formula; symmetry; system; functional; remark; result
Li2MoO4(100) surface; Pbca; from the bulk band edges; ML-HSE06; -; VBM depth below vacuum 8.34 eV
Hf2ZrO3N2; Cmcm; -; ML-HSE06; -; clamped-ion dielectric permittivity ε(∞) 4.78
nickel(111)–Re-terminated rhenium diboride-structured rhenium diboride (0001) interface; -; -; ML-r2SCAN+rVV10; this method failed a lab check; work of interfacial separation per unit area 5.14 J m⁻²
Ca3Zn4Co4Ni2; P4/mmm; -; ML-r2SCAN; -; Drude plasma frequency 3.21 eV
Al3BC; P63/mmc; -; ML-r2SCAN; without LO-TO splitting; highest Γ-point phonon frequency 841 1/cm
InAlAs (75% In)/GaAsSb (50% Sb) heterostructure on In0.25Al0.75Sb(110); -; -; ML-HSE06 + SOC; this method failed a lab check; valence band offset (first layer relative to the second layer) -0.46 eV
Mo12NiSi3; Fm-3; neutral Mo vacancy, at the Mo-rich extreme; ML-r2SCAN; -; ΔEf 2.12 eV
melt-quenched amorphous Al0.61Si0.39O0.81N0.59; -; -; ML-r2SCAN; a learned potential made the glass; total dielectric constant (electronic + ionic) 8.4
Ba4In4Se5S3; R3; -; ML-r2SCAN; -; high-frequency dielectric constant ε∞ (r2SCAN) 6.12
HfTaSi; Ima2; vacancy-mediated Hf self-diffusion, path: the easiest; ML-r2SCAN on a learned potential's paths; -; migration barrier 2.44 eV
SrMg3In; Pnma; -; ML-r2SCAN; -; shear modulus 20.4 GPa
NaAgGa2O4(11-20) surface; P-3m1; from the bulk band edges; ML-HSE06; -; VBM depth below vacuum 5.57 eV